ML estimates (not calculations)

We ran ML-r2SCAN on hexagonal NbMoSi (P-62m) and found that its ΔEf is -0.5 eV atom⁻¹.
We ran ML-r2SCAN on Mg3Zr2 (P6/m) and found that its plasma frequency is 2.4 eV.
We ran ML-r2SCAN+rVV10 on orthorhombic CeYTe3 (Cmcm) and found that its hole effective mass mh* is 1.1 mₑ.
We ran ML-r2SCAN+U on the (01-12) surface plane of rhombohedral TiVO3 (R-3) and found that its surface energy γ is 1.4 J/m^2.